Values estimated by a neural network for possibly hypothetical materials:

Calculations on Mo₃Ir on top of a-HfSiO₄ with ML-r2SCAN (remark: a learned potential made the glass; this method failed a lab check) yield an effective work function of 4.27 eV.

Calculations on BL GeO₃ with ML-r²SCAN+rVV10 (remark: this method failed a lab check) yield a work of separation of 0.417 J/m².

Calculations on Ac1 Co1 O3 (R3̄c) with ML-r²SCAN+U (remark: without LO-TO splitting) yield a highest zone-center phonon of 646 cm⁻¹.

With ML-r2SCAN, we obtain for Al1 Ba1 Ta1 (P6₃/mmc) a formation energy of 0.10 eV per atom.